compound  symmetry  method  remark  result
Fr2LiIrC6N6  Fm-3m, no. 225  ML-DFT-r2SCAN  -  ε_∞ (r2SCAN) 2.6
Pt3Ba4Ge  Pmm2, no. 25  ML-DFT-r2SCAN  -  bulk modulus 39 GPa
orthorhombic AlGaN2(010) [wurtzite (10-10)]/rhombohedral KYS2(0001) junction, fit 2  -  ML-r2SCAN+rVV10  this method failed a lab check  work of separation 0.3 J m⁻²
single-layer MoSSe (S side down) supported on Al(100)  -  ML-r2SCAN+rVV10 with HSE06 band edges  this method failed a lab check  n-type Schottky barrier height 0.4 eV
monolayer MoSSe (S side down) on In(001)  -  ML-r2SCAN+rVV10  -  rigid work of separation 0.5 J m⁻²
single-layer InSe supported on Pt(111)  -  ML-r2SCAN+rVV10  -  rigid work of separation 0.9 J m⁻²
ScNa3Sb2Se6  P-1, no. 2  ML-r2SCAN+rVV10, quasi-harmonic to first order  -  α_V/3 at 300 K (r2SCAN) 21 ×10⁻⁶ K⁻¹
(001)-oriented Sn2TeSe surface  P21/m, no. 11  ML-r2SCAN+rVV10  -  ionization potential (IP) 4.4 eV